A fitted model's guesses for possibly hypothetical materials (not calculations):

With ML-r2SCAN with HSE06 band edges, we obtain for H in an interstitial position in CuYO2 (#166) (remark: further charges may be stable) a (0/-1) acceptor level above the valence band of 2.19 eV.
Calculations on a S-on-Dy antisite defect in Au2Ga2Mg3Dy6S16 (#15) with ML-DD-RSH-CAM (remark: further charges may be stable; 4f levels left out) yield a (0/-1) acceptor level above the valence band of 1.06 eV.
With ML-DD-RSH-CAM, we obtain for a Zn-on-Se antisite defect in ZnCaSe2 (#33) (remark: further charges may be stable) a (0/-1) acceptor level above the valence band of 3.33 eV.
With ML-r2SCAN with HSE06 band edges, we obtain for a Si-for-P substitution in ruthenium tetraphosphide (#2) (remark: further charges may be stable) a (0/-1) acceptor level above the valence band of 0.23 eV.